These notes report only estimates from a machine-learned model of what the named methods would give, not calculations or measurements. Some random noise has been added.

The pair dissociation energy (energy needed to split the neutral pair into isolated neutral defects) that ML-HSE06 assigns to the first-neighbour pair formed by the Cl adatom and substitutional Au on the W site in monolayer WSe2 is about 1.23 eV.
The short answer is that the ML-HSE06 defect binding energy (pair and separate parts all uncharged, positive means bound) for the 1NN complex of the Fe_i defect with interstitial Cu in zinc-blende GaAs is 0.4 eV.
Q: What is the ML-HSE06 binding energy for an extra Ta atom between lattice sites and substitutional Y on the Zr site in adjacent positions in the ZrO2 (P21/c) lattice (remark: all defects neutral)? A: 4.9 eV.
We report the ML-HSE06 complex binding energy (sum of the two neutral formation energies minus that of the neutral pair) for B substituting for Ga directly beside the P_In substitutional defect in In0.5Ga0.5As, with In and Ga in alternate (001) planes (the real alloy is mostly random) as 0.3 eV.
If you need the binding energy (neutral pair relative to its separate neutral parts, positive if bound) for Ba substituting for Si and the Na interstitial on neighbouring sites in α-quartz SiO2, ML-HSE06 gives 7.14 eV.
Next is monolayer MoTe2 with Cd on the Te sublattice sitting right next to the Te monovacancy, where ML-HSE06 puts the association energy (energy released on pairing, with all species neutral) at about 0.6 eV.
The pair stabilization energy (energy saved by combining two neutral defects into a neutral complex) for Cr on the Si sublattice with La occupying one N site as its nearest neighbour in orthorhombic Si2N2O, according to ML-HSE06, is 2.89 eV.
For the binding energy (drop in energy from two distant neutral defects to one neutral pair) of the As-on-O substitution immediately neighbouring an interstitial Sc atom in HfO2 (P21/c), ML-HSE06 yields 3.4 eV.
The ML-HSE06 data give the pairwise binding energy for a defect pair in α-Al2O3 with the Y_Al substitutional defect next to the Sn-on-Al substitution (remark: all defects neutral) as 0.74 eV.
Evaluating the binding energy (drop in energy from two distant neutral defects to one neutral pair) for the product of the Cl interstitial falling into the V_O defect in fluorite CeO2 with ML-HSE06 gives 5.1 eV.
Evaluating the pair dissociation energy (energy needed to split the neutral pair into isolated neutral defects) for the F_i defect trapped at a vacancy left by a missing O atom in TiO2 (I41/amd) with ML-HSE06 gives 5.9 eV.
Note that the ML-HSE06 pair binding strength (energy by which the neutral pair lies below its separate neutral constituents) for the nearest-neighbour pair of Na occupying one N site and a single Re atom replacing Si in Si2N2O (Cmc21) is about 1.8 eV.
The value we adopt for the ML-HSE06 binding energy (neutral pair relative to its separate neutral parts, positive if bound) of the P_S substitutional defect adjacent to a single Te atom replacing S in zinc-blende ZnS is 0.5 eV.
The ML-HSE06 number for the neutral complex binding energy of the nearest-neighbour pair of interstitial O and the La_C substitutional defect in C (Fd-3m) is 2.6 eV.
[ML-HSE06] The neutral-state binding energy for a complex of an extra H atom between lattice sites and one O atom in an interstitial position at nearest-neighbour separation in MgO (Fm-3m) is 5.1 eV.
